Estimated by a model fitted to DFT

With ML-estimated r²SCAN+rVV10, we obtain for P63/mmc Cr2AlC(0001) on P63mc BeO(0001)A (remark: this method failed a lab check: work of separation) a work of separation W_sep of 2.49 J/m2. Calculations on a monoclinic CoGe(100)/cubic Ir(111) stack with ML-estimated r²SCAN+rVV10 yield a work of separation W_sep of 3.88 J/m2.